Estimated by a model fitted to DFT

Compound, Functional, Remark, Result
Y₃Ge₅(001) (Fdd2)/KF(100) (Fm3̄m) junction, ML-r2SCAN+rVV10, this method failed a lab check: work of separation, work of separation (WoS) 0.24 J m⁻²
P63/mmc Zn(0001) on P213 PdGa(110), ML-r2SCAN+rVV10, -, work of separation (WoS) 2.28 J m⁻²
Mo₃Ga(111) (Pm3̄n)/Nb₆C₅(111̄) (C2/m) junction, ML-r2SCAN+rVV10, -, work of separation (WoS) 3.95 J m⁻²
Be(0001) on BaO(001) (rock salt structure), ML-r2SCAN+rVV10, this method failed a lab check: a work of adhesion's change between two substrates, interfacial cleavage energy 0.72 J m⁻²